crystal  symmetry  theory  remark  result
NaHo9Si6O26  P3, No. 143  ML-r2SCAN+U  without LO-TO splitting  maximum zone-center phonon frequency (no LO-TO splitting) 1050 cm⁻¹
LaScO3/Sr0.5Pb0.5Zr0.25Sn0.75O3 (substrate: PbHf0.5Ge0.5O3(001))  -  an ML model of a dielectric-dependent hybrid with spin–orbit coupling  this method failed a lab check  conduction-band edge of the second layer above that of the first layer -1.38 eV